## dicalcium silicide [No. 62], Li on the Ca site (Li_{Ca})
ML-r²SCAN with HSE06 band edges results
remark: further charges may be stable
transition level above valence band (0/-1): 0.00 eV

## Pmmn Ag3Sn(100) on R-3m B6P(10-11)
ML-r²SCAN+rVV10 with HSE06 band edges results
remark: this method failed a lab check
electron barrier: 1.66 eV

## Y2Zn3Si [No. 25]
ML-DFT-r2SCAN results
bulk modulus: 83 GPa

## non-crystalline In-Sn-Mg-Hf-O (cation ratio In:Sn:Mg:Hf = 55:20:14:11)
ML-r²SCAN+rVV10 results
remark: a learned potential made the glass
formation energy: -2.15 eV/atom

## Zr4PdPbC2 [No. 187]
ML-DFT-r2SCAN results
shear modulus: 63 GPa

## non-crystalline Zr19.5Hf10.1Sr7.9O53.8N8.8
ML-r²SCAN+rVV10 results
remark: a learned potential made the glass
formation energy: -3.32 eV/atom

## Ti3Cu2Zn3 [No. 71]
ML-DFT-r2SCAN results
shear modulus: 54 GPa

## Nb13Te16S2 [No. 176], (11-20) slab
ML-r²SCAN+rVV10 results
work function: 4.69 eV

## HgFeRhO4 [No. 2], for T = 300 K
ML-r²SCAN+U results
isotopically pure lattice thermal conductivity: 7.6 W/(m K)

## Mg3HgW2O8 [I4/m]
ML-r²SCAN+rVV10 results
mean electron mass: 2.60 m_e

## zirconium silicon telluride [No. 129]
ML-DFT-PBEsol results
phonon-limited resistivity at 300 K: 18.6 μΩ cm

## monolayer HfS2 on Bi(0001)
ML-r²SCAN+rVV10 with HSE06 band edges results
remark: this method failed a lab check
electron barrier: 0.23 eV

## Ag2CdHfTe2Se2 [C2], (100) surface
an ML model of the study of adsorption in HSE06 (starting from r²SCAN's structures) results
adsorption energy of O by HSE06: 1.51 eV

## tetragonal TeO2(101)/monoclinic B4C(010) junction
ML-r²SCAN+rVV10 results
remark: this method failed a lab check
work of separation: 3.00 J/m²

## 1L PdS2 on a PtTe electrode
ML-r²SCAN+rVV10 with HSE06 band edges results
remark: this method failed a lab check
electron barrier: 0.83 eV

## TiFe on top of a-ZrO2
ML-DFT-r2SCAN results
remark: a learned potential made the glass; this method failed a lab check
effective work function: 3.82 eV

## ThWB4 [No. 65], (201) slab
ML-DFT-r2SCAN results
work function: 3.72 eV

## Sr2CoTaO6 [No. 225], Y on the Sr site (Y_{Sr})
ML-DD-RSH-CAM results
remark: further charges may be stable
transition level above valence band (+1/0): 3.66 eV

## tetragonal SnO(001) on top of cubic InP(110)
ML-r²SCAN+rVV10 with HSE06 band edges results
valence offset (film less substrate): 0.62 eV

## β-AlGa0.5In0.5O3/β-Ga1.75In0.25O3 heterojunction on a (010) β-Ga2O3 substrate
an ML model of a dielectric-dependent hybrid + SOC results
remark: this method failed a lab check
hole barrier from the first layer into the second: -0.01 eV

## Hf2In2AlC4 [No. 194]
ML-DFT-r2SCAN results
predicted band gap: 0.00 eV

## TiN(001)/SnO2(110)
ML-r²SCAN+rVV10 with HSE06 band edges results
electron barrier: -0.60 eV

## CeMgZr3N6 [R3m]
ML-DFT-r2SCAN results
remark: without LO-TO splitting
top optical phonon: 662 cm-1

## Co4BMo3Se15 [R3m], (12-32) surface
ML-r²SCAN+rVV10 results
surface energy: 0.60 J/m2